Calculated results with some random noise added

Compound; System; Theory; Remark; Binding energy (positive if they attract) (Hf_Si(0) + F_i(-1) → Hf_Si–F_i(-1)) [eV]
alpha-quartz SiO2; Hf on the Si site next to a F atom at an interstitial site; approximate HSE06; "Hf_Si–F_i can rearrange into a lower defect; F_i can rearrange into a lower defect"; 0.61